Estimated by a model fitted to DFT

| crystal | symmetry | case | theory | migration barrier [eV] |
|---|---|---|---|---|
| SiC | No. 186 | C-vacancy-assisted migration of C-site Ti, 4H, 2- charge state | ML-predicted HSE | 4.29 |
| BeO | P63mc | Mo migration by the vacancy mechanism, wurtzite, on Be's site, paired with a vacancy of Be, charge -1 | ML-HSE | 2.65 |
| Al2O3 | C2/m | As migration by the interstitial mechanism, θ-phase, charge +1 | surrogate HSE | 0.56 |